Estimates for ideal, clean interfaces

| Formula | Functional | Remark | Work of separation [J/m²] |
|---|---|---|---|
| Fm-3m Ag(111) on P4/mmm K2PdCl4(001) | estimated r²SCAN+rVV10 | this method failed a lab check: work of separation | 0.3 |
| Sc$_{3}$InN(110)/LiZn(100) stack | estimated r²SCAN+rVV10 | - | 2.2 |